Surrogate-model predictions

Within ML-estimated HSE06, S on O's site next to interstitial Cr in alpha-quartz SiO2 (space group P3221) (remark: shallow levels aren't counted) is found to have an E(-/0) - E_VBM of 7.11 eV.